We used a machine-learned model to estimate what the named method would give for every value below; these are not calculations or measurements. Some random noise has been added.

The neutral complex binding energy for the 1NN complex of substitutional Se on the Ge site with a substitutional Pt atom in Ge (Fd-3m), according to ML-predicted HSE06, is 1.7 eV.
The total neutral-cluster binding energy that ML-predicted HSE06 assigns to the vacancy-centred ZnIn3V cluster in Ge (Fd-3m) is about 4.2 eV.
For a vacancy with three Ga and one Sb on neighbouring lattice sites in Ge (Fd-3m), the ML-predicted HSE06 total association energy (energy released when the vacancy and all dopants come together, all species neutral) is 3.48 eV.
The ML-predicted HSE06 interstitial trapping energy (energy before capture minus energy after, neutral charge states throughout) for Si (Fd-3m) containing the Cr interstitial attached to a cluster of three B substituted next to a vacancy is 3.35 eV.
The short answer is that the ML-predicted HSE06 neutral-interstitial binding energy for interstitial Fe added to a vacancy decorated with four Al on adjacent substitutional sites in germanium is 2.5 eV.
